{"compound": "CoInAlSe4", "space_group": "I-4", "method": "ML-GW (G0W0 from r²SCAN)", "estimated bandgap [eV]": 2.21}
{"compound": "La3ScAl2S6Br6", "space_group": "P21, monoclinic", "method": "ML-HSE06 hybrid DFT", "estimated bandgap [eV]": 3.84}
{"compound": "CuAl5TeS7", "space_group": "P-1, triclinic", "method": "ML-HSE06 hybrid DFT", "estimated bandgap [eV]": 2.63}
{"compound": "Bi2TiO5", "space_group": "Pnma, orthorhombic", "method": "ML-HSEsol", "estimated bandgap [eV]": 3.46}
{"compound": "Sr3Ac6Eu2SnO16", "space_group": "Pbam", "method": "ML-HSE06 hybrid DFT", "estimated bandgap [eV]": 1.46}
{"compound": "EuBe3O4", "space_group": "P-62c", "method": "ML-HSE06 hybrid DFT", "estimated bandgap [eV]": 2.47}
{"compound": "Ta3Ti9Te2AsS3", "space_group": "P63/m", "method": "ML-HSE06 with spin-orbit coupling", "estimated bandgap [eV]": 0.00}
{"compound": "corundum-type dithulium trisulfide", "method": "ML-HSE06 hybrid DFT", "remark": "4f levels left out", "estimated bandgap [eV]": 3.59}
{"compound": "Ba4Nb2Cu21F47", "space_group": "R-3m, rhombohedral", "method": "ML-HSE06 hybrid DFT", "estimated bandgap [eV]": 0.00}
{"compound": "Ca3Ga3Ge2SbO14", "space_group": "P321, trigonal", "method": "ML-G0W0 with spin-orbit coupling", "estimated bandgap [eV]": 5.90}
{"compound": "Y3Ho3TiF22", "space_group": "P-1, triclinic", "method": "ML-G0W0 with spin-orbit coupling", "remark": "4f levels left out", "estimated bandgap [eV]": 8.72}
{"compound": "Cd7Zn24GaPS31", "space_group": "R3m, rhombohedral", "method": "ML-HSEsol", "estimated bandgap [eV]": 2.45}
{"compound": "CsRb3NaSnBr7", "space_group": "Fdd2", "method": "ML-HSE06 hybrid DFT", "estimated bandgap [eV]": 4.00}
{"compound": "Mn4SnSe2", "space_group": "I4/mmm, tetragonal", "method": "ML-HSE06 hybrid DFT", "estimated bandgap [eV]": 1.16}
{"compound": "Nd2TeSe2", "space_group": "P-3m1", "method": "ML-HSE06 hybrid DFT", "remark": "4f levels left out", "estimated bandgap [eV]": 2.04}
{"compound": "MgAl3As3S", "space_group": "Pmn21", "method": "ML-HSEsol", "estimated bandgap [eV]": 2.55}
{"compound": "FrHgAs", "space_group": "P63/mmc", "method": "ML-HSE06 hybrid DFT", "estimated bandgap [eV]": 0.00}
{"compound": "In6Cu2AuBr9", "space_group": "Imm2, orthorhombic", "method": "ML-HSE06 hybrid DFT", "estimated bandgap [eV]": 1.90}
{"compound": "PdAu3Zn2", "space_group": "C2/m", "method": "ML-HSE06 hybrid DFT", "estimated bandgap [eV]": 0.00}
{"compound": "V5Te3Se4S", "space_group": "I-4", "method": "ML-HSE06 hybrid DFT", "estimated bandgap [eV]": 0.24}
{"compound": "Sr2Pd2Ge", "space_group": "Immm", "method": "ML-HSE06 hybrid DFT", "estimated bandgap [eV]": 0.00}
{"compound": "Na5B2P3O13", "space_group": "P21, monoclinic", "method": "ML-HSE06 hybrid DFT", "estimated bandgap [eV]": 7.11}
{"compound": "Cs2Ca3Cl8", "space_group": "C2/m, monoclinic", "method": "ML-HSE06 hybrid DFT", "estimated bandgap [eV]": 6.68}
{"compound": "MnBe3ZnSe4S", "space_group": "Pnma", "method": "ML-HSE06 hybrid DFT", "estimated bandgap [eV]": 3.29}
{"compound": "C13H8Hf3W", "space_group": "C2/c, monoclinic", "method": "ML-HSE06 hybrid DFT", "estimated bandgap [eV]": 1.30}
{"compound": "Ag2Cr2PaS6", "space_group": "C2/m, monoclinic", "method": "ML-HSE06 hybrid DFT", "estimated bandgap [eV]": 0.68}
{"compound": "Hf3In2C2", "space_group": "R-3m, rhombohedral", "method": "ML-HSE06 hybrid DFT", "estimated bandgap [eV]": 0.00}
{"compound": "Ca3MgPdO6", "space_group": "R-3c", "method": "ML-GW (G0W0 from r²SCAN)", "estimated bandgap [eV]": 4.45}
{"compound": "CsGaSnTe4", "space_group": "P4/n, tetragonal", "method": "ML-HSE06 hybrid DFT", "estimated bandgap [eV]": 1.27}
{"compound": "CsPbPuI6", "space_group": "P312, trigonal", "method": "ML-HSE06 hybrid DFT", "estimated bandgap [eV]": 2.94}
{"compound": "CdGa2CoW2N8", "space_group": "Pmma", "method": "ML-HSE06 hybrid DFT", "estimated bandgap [eV]": 0.06}
{"compound": "VAg(CH2)2F2", "space_group": "Cmcm, orthorhombic", "method": "ML-HSE06 hybrid DFT", "estimated bandgap [eV]": 2.38}